Surrogate-model predictions

compound; symmetry; case; method; remark; transition level above valence band (+1/0) [eV]
InGaZnO4 (indium gallium zinc oxide); P2/m, no. 10; antisite Zn on the Ga sublattice next to Zr replacing In, chemically ordered alloy; surrogate HSE06; shallow levels aren't counted; 0.34